Estimated by a model fitted to DFT

Task: estimate the surrogate HSE06 result for Nb on Ga's site next to interstitial Mn in wurtzite GaN.
Answer: binding energy of the complex formed via Nb_Ga(+2) + Mn_i(+1) → Nb_Ga–Mn_i(+3) -0.63 eV

Q: What does ML-HSE06 give for the nearest-neighbour pair of As substituting for Hf and Si occupying one Hf site in baddeleyite-type HfO2?
A: The binding energy (positive if they attract) (As_Hf(+1) + Si_Hf(0) → As_Hf–Si_Hf(+1)) is 0.71 eV.